Q: What does ML-r2SCAN with HSE06 band edges give for a TiP/AlP(001) Schottky contact (remark: this method failed a lab check)?
A: The electron barrier is 0.63 eV.